Estimates for ideal, clean interfaces

Crystal  Method  Ideal work of separation (W_sep) [J/m2]
Fd-3m ZnGa2O4(111) on Pna21 ZnCl2(110)  ML-estimated r2SCAN+rVV10  1.46
Fm-3m NdTe(100) on Pm-3m PrHg(111)  ML-estimated r2SCAN+rVV10  1.31
cubic MgAu (110) with a tetragonal Ti5Se4 (100) overlayer  ML-estimated r2SCAN+rVV10  0.88
cubic NbC (100) with a cubic Bi2Ir2O7 (100) overlayer  ML-estimated r2SCAN+rVV10  1.82